Surrogate-model predictions

surrogate HSE06 hybrid DFT predicts that a La-on-Zn substitution paired with a F-on-O substitution (La_Zn–F_O) in wurtzite zinc(II) oxide has an association energy (n-type limit, E_F = E_c, isolated defects minus complex) of -0.38 eV.
surrogate HSE06 hybrid DFT gives a W-on-La substitution paired with a Nb-on-Al substitution (W_La–Nb_Al) in rhombohedral lanthanum aluminum oxide an association energy (Nb_Al[1+] + W_La[0] -> (Nb_Al–W_La)[1+], isolated defects minus complex) of 0.69 eV.
ML-predicted HSE06 hybrid DFT gives a Na interstitial defect paired with a Cl interstitial defect (Na_i–Cl_i) in 2H-tungsten diselenide an association energy (neutral pair from neutral constituents, isolated defects minus complex) of 0.69 eV.
ML-predicted HSE06 hybrid DFT gives a Fe interstitial defect paired with a Cl-on-C substitution (Fe_i–Cl_C) in zinc blende silicon carbide an association energy (Cl_C[2+] + Fe_i[1+] -> (Cl_C–Fe_i)[3+], isolated defects minus complex) of -0.24 eV.
ML-predicted HSE06 hybrid DFT gives a N interstitial defect paired with a W-on-Si substitution (N_i–W_Si) in zinc blende GeSi in F-43m (alloy in an ordered configuration) an association energy (W_Si[1+] + N_i[1-] -> (W_Si–N_i)[0], isolated defects minus complex) of 1.01 eV.
ML-HSE06 hybrid DFT gives Br on As's site next to Te on As's site in zinc-blende GaAs in F-43m an association energy (Br_As[0] + Te_As[1+] -> (Br_As–Te_As)[1+], isolated defects minus complex) of 0.14 eV.
ML-HSE06 hybrid DFT predicts that B on Mg's site next to interstitial vanadium (V, which isn't a vacancy) in MgO in Fm-3m has an association energy (B_Mg[1+] + vanadium_i[1+] -> (B_Mg–vanadium_i)[2+], isolated defects minus complex) of 1.72 eV.
estimated HSE06 hybrid DFT gives a Cl interstitial defect paired with a Re-on-Ti substitution (Cl_i–Re_Ti) in antiferrodistortive strontium titanium oxide an association energy (E_F = E_v + E_g/2, isolated defects minus complex) of -0.02 eV.
ML-estimated HSE06 hybrid DFT predicts that a F interstitial defect paired with an As-on-N substitution (F_i–As_N) in sinoite (disilicon dinitride oxide) has an association energy (As_N[0] + F_i[1-] -> (As_N–F_i)[1-], isolated defects minus complex) of 0.84 eV.
ML-estimated HSE06 hybrid DFT gives an In-on-Hf substitution paired with an As-on-O substitution (In_Hf–As_O) in monoclinic hafnium dioxide in P2_1/c an association energy (As_O[1-] + In_Hf[1-] -> (As_O–In_Hf)[2-], isolated defects minus complex) of 0.17 eV.
surrogate HSE06 hybrid DFT predicts that a Ni interstitial defect paired with a Zr-on-Y substitution (Ni_i–Zr_Y) in bixbyite yttrium(III) oxide has an association energy (neutral pair from neutral constituents, isolated defects minus complex) of 0.5 eV.
ML-estimated HSE06 hybrid DFT predicts that a K interstitial defect paired with a P-on-Si substitution (K_i–P_Si) in α-quartz silicon dioxide in P3_221 has an association energy (p-type limit, E_F = E_v, isolated defects minus complex) of -1.16 eV.
estimated HSE06 hybrid DFT predicts that a Mn-on-Al substitution paired with a Ga-on-Al substitution (Mn_Al–Ga_Al) in 2H-aluminum nitride has an association energy (Ga_Al[0] + Mn_Al[0] -> (Ga_Al–Mn_Al)[0], isolated defects minus complex) of 0.01 eV.
surrogate HSE06 hybrid DFT gives an O-site vacancy paired with a Br-on-O substitution (V_O–Br_O) in θ-aluminium oxide in C2/m an association energy (Br_O[0] + V_O[0] -> (Br_O–V_O)[0], isolated defects minus complex) of 1.24 eV.
ML-estimated HSE06 hybrid DFT predicts that a Nb-on-Ti substitution paired with a Ge-on-Ti substitution (Nb_Ti–Ge_Ti) in rutile (titania) has an association energy (neutral pair from neutral constituents, isolated defects minus complex) of -0.05 eV.
ML-estimated HSE06 hybrid DFT predicts that an O interstitial defect paired with an Y-on-Si substitution (O_i–Y_Si) in beta-silicon nitride has an association energy (Y_Si[0] + O_i[0] -> (Y_Si–O_i)[0], isolated defects minus complex) of 1.24 eV.
surrogate HSE06 hybrid DFT gives C on Te's site next to interstitial Be in zinc-blende CdTe in F-43m an association energy (C_Te[2-] + Be_i[2+] -> (C_Te–Be_i)[0], isolated defects minus complex) of 2.03 eV.
surrogate HSE06 hybrid DFT gives K on Zn's site next to Mg on In's site in InGaZnO4 in P2/m (an ordered alloy) an association energy (K_Zn[1-] + Mg_In[1-] -> (K_Zn–Mg_In)[2-], isolated defects minus complex) of -0.2 eV.
estimated HSE06 hybrid DFT predicts that substitutional Ga paired with substitutional Br (Ga_C–Br_C) in cubic carbon in Fd-3m has an association energy (Br_C[2+] + Ga_C[1-] -> (Br_C–Ga_C)[1+], isolated defects minus complex) of 3.11 eV.
ML-predicted HSE06 hybrid DFT predicts that an In-on-Zr substitution paired with an Al-on-Zr substitution (In_Zr–Al_Zr) in tetragonal zirconium orthosilicate in I4_1/amd has an association energy (Al_Zr[0] + In_Zr[1-] -> (Al_Zr–In_Zr)[1-], isolated defects minus complex) of 0.2 eV.
estimated HSE06 hybrid DFT predicts that In on Ga's site next to Sr on Ga's site in wurtzite GaN in P63mc has an association energy (E_F = E_v + E_g/2, isolated defects minus complex) of -0.07 eV.
ML-predicted HSE06 hybrid DFT predicts that a P-on-Hf substitution paired with a N-on-O substitution (P_Hf–N_O) in hafnon (hafnium orthosilicate) has an association energy (N_O[5+] + P_Hf[1+] -> (N_O–P_Hf)[6+], isolated defects minus complex) of -0.08 eV.
surrogate HSE06 hybrid DFT gives a Ti-on-Ge substitution paired with an As-on-Ge substitution (Ti_Ge–As_Ge) in rutile germanium oxide an association energy (neutral pair from neutral constituents, isolated defects minus complex) of 0.08 eV.
ML-estimated HSE06 hybrid DFT predicts that interstitial H next to interstitial Li in diamond cubic Si in Fd-3m has an association energy (H_i[1-] + Li_i[1+] -> (H_i–Li_i)[0], isolated defects minus complex) of 1.09 eV.
ML-predicted HSE06 hybrid DFT predicts that a Zr interstitial paired with a Ti-on-Zr substitution (Zr_i–Ti_Zr) in m-zirconium oxide has an association energy (Ti_Zr[0] + Zr_i[4+] -> (Ti_Zr–Zr_i)[4+], isolated defects minus complex) of 0.75 eV.
ML-estimated HSE06 hybrid DFT predicts that a H interstitial defect paired with a Cu-on-Zr substitution (H_i–Cu_Zr) in monoclinic HZO in Pc (alloy in an ordered configuration) has an association energy (neutral pair from neutral constituents, isolated defects minus complex) of 5.21 eV.
ML-HSE06 hybrid DFT gives a Cr interstitial defect paired with a Cd-on-Sn substitution (Cr_i–Cd_Sn) in cassiterite (stannic oxide) an association energy (Cd_Sn[2-] + Cr_i[2+] -> (Cd_Sn–Cr_i)[0], isolated defects minus complex) of 2.58 eV.
surrogate HSE06 hybrid DFT predicts that an O interstitial paired with a Cl-on-O substitution (O_i–Cl_O) in bixbyite indium sesquioxide in Ia-3 has an association energy (neutral pair from neutral constituents, isolated defects minus complex) of 0.11 eV.
estimated HSE06 hybrid DFT predicts that a Ti-on-Sn substitution paired with a P-on-Sn substitution (Ti_Sn–P_Sn) in alpha-stannous oxide in P4/nmm has an association energy (P_Sn[1-] + Ti_Sn[0] -> (P_Sn–Ti_Sn)[1-], isolated defects minus complex) of 0.14 eV.
ML-estimated HSE06 hybrid DFT predicts that a Sr-on-La substitution paired with an In-on-La substitution (Sr_La–In_La) in hexagonal lanthanum(III) oxide in P-3m1 has an association energy (In_La[0] + Sr_La[0] -> (In_La–Sr_La)[0], isolated defects minus complex) of 0.35 eV.
ML-predicted HSE06 hybrid DFT gives a Si-on-Ga substitution paired with a Cl-on-P substitution (Si_Ga–Cl_P) in zinc blende gallium(III) phosphide an association energy (Cl_P[1+] + Si_Ga[1+] -> (Cl_P–Si_Ga)[2+], isolated defects minus complex) of -0.37 eV.
estimated HSE06 hybrid DFT gives substitutional Sb paired with substitutional B (Sb_Ge–B_Ge) in diamond-cubic germanium in Fd-3m an association energy (neutral pair from neutral constituents, isolated defects minus complex) of 1.09 eV.